Estimates from a network trained on simulations for materials that may not exist.

Q: What does ML-r²SCAN give for cubic Pt1 Zn2 Zr1 (F4̄3m)?
A: The reflectance (dip in reflectance) is 39.6 %.

Task: estimate the ML-r²SCAN result for rhombohedral Ag2 Ba1 Ge1 (R3̄m).
Answer: reflectance (dip in reflectance) 34.2 %

Task: estimate the ML-r²SCAN result for trigonal Sn2 Ta3 V4 (P3̄m1).
Answer: reflectance (dip in reflectance) 50.1 %

Task: estimate the ML-r2SCAN+rVV10 result for In2As (Immm).
Answer: reflectance (dip in reflectance) 60.6 %

Task: estimate the ML-r²SCAN result for SrIn2Ga2 (I4/mmm).
Answer: reflectance (dip in reflectance) 58.0 %

Task: estimate the ML-r²SCAN result for monoclinic Ce2 Ge1 In2 (C2/m).
Answer: reflectance (dip in reflectance) 44.7 %

Q: What does ML-r²SCAN give for tetragonal P1 S1 Sc2 (P4/mmm)?
A: The reflectance (dip in reflectance) is 20.5 %.

Q: What does ML-r²SCAN give for orthorhombic As1 Hf1 Se1 (Immm)?
A: The reflectance (dip in reflectance) is 38.1 %.

Q: What does ML-r²SCAN give for CaMg3Ag2 (P63/mmc)?
A: The reflectance (dip in reflectance) is 69.5 %.

Task: estimate the ML-r²SCAN result for tetragonal Al1 La2 Pt2 V1 (I4̄m2).
Answer: reflectance (dip in reflectance) 45.8 %

Task: estimate the ML-r²SCAN result for Zr2Rh3Zn2 (C2/m).
Answer: reflectance (dip in reflectance) 44.7 %

Q: What does ML-r²SCAN give for tetragonal Au10 Hg5 La2 Pd3 Ti1 (P4̄m2)?
A: The reflectance (dip in reflectance) is 50.0 %.

Task: estimate the ML-r²SCAN result for hexagonal Eu2 In1 Mn1 (P6₃/mmc).
Answer: reflectance (dip in reflectance) 41.9 %

Task: estimate the ML-r²SCAN result for GdPt2Bi (P63/mmc).
Answer: reflectance (dip in reflectance) 41.0 %

Task: estimate the ML-r²SCAN result for rhombohedral Rh4 Sn3 Zr1 (R3̄m).
Answer: reflectance (dip in reflectance) 43.9 %

Task: estimate the ML-r²SCAN result for CaY9In7GaAg12Pt (R3m).
Answer: reflectance (dip in reflectance) 44.8 %